crystal  theory  remark  effective work function (EWF) [eV]
crystalline HfMoC2 on amorphous Al2O3  ML-r²SCAN  a learned potential made the glass; this method failed a lab check  3.92
amorphous SiO2 covered by crystalline Hf3VN4  ML-r²SCAN  a learned potential made the glass; this method failed a lab check  4.71
crystalline MoHfC2 on amorphous Al2O3  ML-r²SCAN  a learned potential made the glass; this method failed a lab check  3.93
Ru3Ti on amorphous HfO2 with 7 O/nm² between them  ML-r²SCAN  a learned potential made the glass; this method failed a lab check  4.80
amorphous Al2O3 covered by largely disordered CaZr  ML-r²SCAN  a learned potential made the glass; this method failed a lab check  3.23
Y3Ir on amorphous Al2O3 with 2 O/nm² between them  ML-r²SCAN  a learned potential made the glass; this method failed a lab check  3.31
NbTc on amorphous ZrO2  ML-r²SCAN  a learned potential made the glass; this method failed a lab check  3.99
amorphous Al2O3 covered by CaHf  ML-r²SCAN  a learned potential made the glass; this method failed a lab check  3.28